Sb (0001)/ML MoTe2 contact / ML-r²SCAN+rVV10 with HSE06 band edges (remark: this method failed a lab check) / n-type Schottky barrier height: 0.35 eV
Pt3Sn (111)/ML phosphorene contact / ML-r²SCAN+rVV10 with HSE06 band edges (remark: this method failed a lab check) / n-type Schottky barrier height: 0.44 eV
TiTe2/ML MoSi2N4 contact / ML-r²SCAN+rVV10 with HSE06 band edges (remark: this method failed a lab check) / n-type Schottky barrier height: 1.36 eV
NiSi2 (111)/ML antimonene contact / ML-r²SCAN+rVV10 with HSE06 band edges (remark: this method failed a lab check) / n-type Schottky barrier height: 0.89 eV